Surrogate-model predictions

At the ML-r2SCAN+rVV10 level, Fd-3m LiGa(111) on P6/mmm YB2(10-10) shows a work of interfacial separation of 2.83 J m-2.

According to ML-r2SCAN+rVV10, tetragonal Ga$_{2}$AsP(112) [zincblende (110)] with a body-centered cubic Nb(110) overlayer (remark: this method failed a lab check: work of separation) has a work of interfacial separation of 2.64 J m-2.

According to ML-r2SCAN+rVV10, CsCl-type TbMg(110) with a cubic Laves phase NdMg$_{2}$(111) overlayer has a work of interfacial separation of 1.55 J m-2.

According to ML-r2SCAN+rVV10, B1 MgO(100) with an orthorhombic CaAg(111) overlayer (remark: this method failed a lab check: work of separation) has a work of interfacial separation of 0.54 J m-2.